Learned estimates of DFT results for real and hypothetical materials (not calculations):

[ML-r²SCAN and r²SCAN+rVV10] ZnMg3Se4 in No. 26: ε(0) = 7.2
[ML-r2SCAN meta-GGA] CaGa4O7 in Cc: ε(0) = 8.9
[ML-r²SCAN, with HSE06's ε∞] Zn2BiSbO6 in No. 146: ε(0) = 26.3
[ML-r2SCAN meta-GGA] Cs3Be12H12Br in No. 5: ε(0) = 7.1
[ML-r2SCAN meta-GGA] Sr2Hf6SnN4O10 in Cmmm: ε(0) = 30.6
[ML-r2SCAN meta-GGA] ScNaSrS3 in No. 11: ε(0) = 14.4
[ML-r²SCAN and r²SCAN+rVV10] HgMgSeS in No. 160: ε(0) = 12.1
[ML-r²SCAN and r²SCAN+rVV10] Ga2BaSiSe6 in No. 8: ε(0) = 12.1
[ML-r2SCAN meta-GGA] V2FeO5 in No. 2: ε(0) = 24.4
[ML-r²SCAN and r²SCAN+rVV10] HgP2 in No. 194: ε(0) = 20.7
[ML-r2SCAN meta-GGA] CaBe2O4 in I41/a: ε(0) = 8.3
[ML-r²SCAN and r²SCAN+rVV10] Be2Mg2TeSeS2 in No. 146: ε(0) = 7.3
[ML-r2SCAN meta-GGA] InLuO3 in No. 185: ε(0) = 13.0
[ML-r2SCAN meta-GGA] Cd2Zn2VAs3O14 in No. 19: ε(0) = 10.4
[ML-r2SCAN meta-GGA] Bi2TbO4Cl in No. 123: ε(0) = 24.6
[ML-DFT (PBEsol)] lanthanum zirconium oxide pyrochlore: ε(0) = 32.9
[ML-r2SCAN meta-GGA] Sr3ScIrO6 in R-3c: ε(0) = 13.2
[ML-r2SCAN meta-GGA] Cd2CaBP3 in No. 111: ε(0) = 19.5
[ML-r²SCAN+U and HSE06] Ni2Cr4Ti2O11 in No. 2: ε(0) = 13.7
[ML-r²SCAN and r²SCAN+rVV10] Mn4Sn2O9 in P4/mmm: ε(0) = 14.0
[ML-r2SCAN meta-GGA] Zn2SrSi2O7 in No. 63: ε(0) = 8.3
[ML-r²SCAN and HSE06] K3NaTl3H12O12F9 in Cmcm: ε(0) = 7.1
[ML-r²SCAN and r²SCAN+rVV10] C3H6KNO5 in No. 14: ε(0) = 4.72
[ML-r2SCAN meta-GGA] Ga2H18C19N8 in No. 156: ε(0) = 3.62